Estimated by a model fitted to DFT

Task: estimate the ML-estimated r2SCAN+rVV10 result for I4/mmm WSi2(001) on F-43m ScNiBi(110) (remark: this method failed a lab check: work of separation).
Answer: work of interfacial separation 2.4 J m⁻²

Task: estimate the ML-estimated r2SCAN+rVV10 result for tetragonal zirconia-structured HfO2 (101) covered by Ga (010) (remark: this method failed a lab check: a work of adhesion's change between two substrates).
Answer: work of separation (WoS) 0.7 J m⁻²